Surrogate-model predictions

When N occupying one C site next to F on the Si sublattice in 4H-SiC is calculated with surrogate HSE06 (remark: shallow levels aren't counted), the ε(+1/0) above the valence band maximum is 1.43 eV.

When interstitial F next to interstitial Li in α-quartz SiO2 is calculated with estimated HSE06 (remark: shallow levels aren't counted), the location of ε(0/-2) above the valence band edge is 7.61 eV.

We ran ML-predicted HSE06 on a Cu_i interstitial beside calcium at a gallium site in beta-Ga2O3 in C2/m (remark: shallow levels aren't counted) and found that its ε(+1/0) referenced to the valence band edge is 2.28 eV.

When the first-neighbour pair formed by the H interstitial and the Cl-on-N substitution in wurtzite GaN in P63mc is calculated with ML-HSE06 (remark: shallow levels aren't counted), the transition level above valence band (+3/+1) is 1.59 eV.

When the nearest-neighbour configuration of P substituting for Zr and one Mn atom in an interstitial position in m-ZrO2 is calculated with surrogate HSE06 (remark: shallow levels aren't counted), the transition level for -3/-4 relative to the VBM is 5.16 eV.

When the first-neighbour pair formed by substitutional Li on the Hf site and one Cr atom in an interstitial position in monoclinic HfO2 is calculated with ML-predicted HSE06 (remark: shallow levels aren't counted), the transition level above valence band (+1/0) is 1.73 eV.